Estimates from a network trained on simulations for known or invented materials.

Calculations on a film of Rh(111) on W₂C(101) (ζ-Fe2N structure) with ML-r²SCAN+rVV10 (remark: this method failed a lab check) yield a work of separation (WoS) of 4.65 J m-2.
With ML-DFT-r2SCAN, we obtain for BiLaO₆Sr₂ (C2/m) a shear modulus μ of 45.6 GPa.
Calculations on Ba₂CoLa₂O₆ (C2/m) with ML-DFT-HSE06 yield an electronic part of the relative permittivity (εel) of 3.99.
Calculations on VPd₂ in contact with AlGaN₂(0001) with ML-r²SCAN with HSE06 band edges (remark: this method failed a lab check) yield a φBn of 1.76 eV.